Rough figures, taken from calculations and perturbed at random

crystal, symmetry, system, functional, remark, result
diamond cubic Si, Fd-3m, first-neighbour pair formed by substitutional Te on the Si site and Pt occupying one Si site, approximate HSE06, -, neutral binding energy 1.89 eV
wurtzite GaN, P63mc, P at a N site paired with substitutional P on the N sublattice, approximate HSE06, -, binding energy (attraction positive) for P_N(0) + P_N(0) → P_N–P_N(0) -0.06 eV
wurtzite ZnO, -, F occupying one O site next to substitutional S on the O site, approximate HSE06, -, "binding energy, neutral complex from neutral partners 0.63 eV"
h-BN, -, Al_B-V_B complex, approximate HSE06, v_B can rearrange into a lower defect, binding energy (positive if they attract) (Al_B(0) + v_B(-1) → Al_B–v_B(-1)) 1.5 eV
polar orthorhombic HfO2, Pca21, Y_Hf-Zr_Hf complex, approximate HSE06, -, association energy for Y_Hf(0) + Zr_Hf(0) → Y_Hf–Zr_Hf(0) -0.34 eV
HfZrO4, Pc, "La on Zr's site next to Y on Zr's site, an ordered alloy", approximate HSE06, -, pair binding energy for a Fermi level at the conduction band's bottom -0.69 eV
Si2N2O, Cmc21, substitutional C on the N site directly beside C at a site normally held by N, approximate HSE06, -, "complex binding energy, C_N(-1) + C_N(-1) → C_N–C_N(-2) -0.98 eV"
wurtzite AlN, -, complex of hafnium on the aluminum site and a missing aluminum atom, approximate HSE06, v_Al can rearrange into a lower defect, association energy for Hf_Al(+1) + v_Al(-1) → Hf_Al–v_Al(0) 1.78 eV
bixbyite In2O3, -, C on O's site next to Ga on In's site, approximate HSE06, -, energy gain upon C_O(+2) + Ga_In(0) → C_O–Ga_In(+2) 0.92 eV
α-quartz SiO2, -, Ge occupying one Si site immediately neighbouring Mg at a site normally held by Si, approximate HSE06, the host may rearrange around Ge_Si–Mg_Si(+2); the host may rearrange around Mg_Si(+1); a lower state of Mg_Si(+1) may be missing, binding energy (Fermi level at the valence band's top) 0.86 eV
tetragonal SrTiO3, -, F substituting for O paired with a H interstitial, approximate HSE06, "sensitive to the host's soft mode; the perfect host can distort, which the reference lacks", binding energy in the neutral charge state 0.73 eV
rutile GeO2, P42/mnm, F_O-N_O complex, approximate HSE06, -, equilibrium binding energy at the conduction band's bottom 0.62 eV
4H-SiC, -, B on C's site next to interstitial O, approximate HSE06, -, binding energy (positive if they attract) (between neutral defects) 1.29 eV
hexagonal La2O3, P-3m1, Si on La's site next to Zr on La's site, approximate HSE06, the host may rearrange around Si_La–Zr_La(+3), binding energy associated with Si_La(+1) + Zr_La(+1) + h⁺ → Si_La–Zr_La(+3) 0.46 eV
monoclinic ZrO2, P21/c, Ge-on-Zr substitution adjacent to Cl on the O sublattice, approximate HSE06, Cl_O–Ge_Zr(+5) may not be converged; the host may rearrange around Cl_O–Ge_Zr(+5); the host may rearrange around Cl_O(+3), binding energy for E_F pinned at the host's own trapped hole's level 0.97 eV
zinc-blende CdTe, -, In at a Cd site beside substitutional Cl on the Te sublattice, approximate HSE06, -, association energy for Cl_Te(+1) + In_Cd(+1) + 2 e⁻ → Cl_Te–In_Cd(0) 0.85 eV
zircon-type HfSiO4, -, one Y atom in place of a host Hf atom immediately neighbouring F at a site normally held by O, approximate HSE06, -, fixed-charge binding energy for F_O(+1) + Y_Hf(-1) → F_O–Y_Hf(0) 0.7 eV
β-Si3N4, -, H_i interstitial next to an oxygen interstitial, approximate HSE06, the host may rearrange around O_i(-2), binding energy when E_F lies at the conduction band's bottom -0.2 eV
CuAu-I ordered InGaAs2, P-4m2, "V_Ga defect in the first coordination shell of Be on the Ga sublattice, an ordered alloy", approximate HSE06, Be_Ga–v_Ga can rearrange into a lower defect; v_Ga can rearrange into a lower defect, stabilization energy of the pair in Be_Ga(-1) + v_Ga(-2) → Be_Ga–v_Ga(-3) -0.41 eV
rock-salt MgO, -, first-neighbour pair formed by a single Na atom replacing Mg and one Na atom in place of a host Mg atom, approximate HSE06, -, defect-pair binding energy for Na_Mg(0) + Na_Mg(0) → Na_Mg–Na_Mg(0) 0.38 eV
bixbyite Y2O3, -, complex of Ca in place of one Y atom and a vacant Y site, approximate HSE06, -, binding energy (positive if they attract) (Ca_Y(-1) + v_Y(-2) → Ca_Y–v_Y(-3)) -0.43 eV
diamond, -, Al on C's site next to N on C's site, approximate HSE06, -, binding energy (positive if they attract) (Al_C(0) + N_C(+1) → Al_C–N_C(+1)) 2.03 eV
cubic Sc2O3, Ia-3, N substituting for O immediately neighbouring substitutional Zr on the Sc site, approximate HSE06, -, complex binding energy for total charge 0 0.34 eV
2H-WSe2, -, nearest-neighbor pair of substitutional nitrogen on the selenium sublattice and molybdenum substituting for tungsten, approximate HSE06, -, binding energy of the neutral pair 0.05 eV
zinc-blende SiGe, F-43m, "P on Ge's site next to Sb on Si's site, an ordered alloy", approximate HSE06, -, energy gain upon P_Ge(+1) + Sb_Si(+1) + 2 e⁻ → P_Ge–Sb_Si(0) 0.35 eV
β-Ga2O3, -, 1NN complex of one Li atom in place of a host Ga atom with Al substituting for Ga, approximate HSE06, -, fixed-charge binding energy for Al_Ga(0) + Li_Ga(0) → Al_Ga–Li_Ga(0) 0.11 eV
zinc-blende GaAs, F-43m, zinc in place of one gallium atom next to the gallium vacancy, approximate HSE06, Zn_Ga–v_Ga can rearrange into a lower defect; v_Ga can rearrange into a lower defect, binding energy of the pair in charge state -4 -0.79 eV
wurtzite BeO, -, vacant O site adjacent to a vacant O site, approximate HSE06, -, charge-conserving binding energy for v_O(-1) + v_O(0) → v_O–v_O(-1) 0.71 eV
zinc-blende ZnSe, -, one Cl atom in place of a host Se atom as a nearest neighbour of a single Zn vacancy, approximate HSE06, -, binding energy of the neutral pair 2.93 eV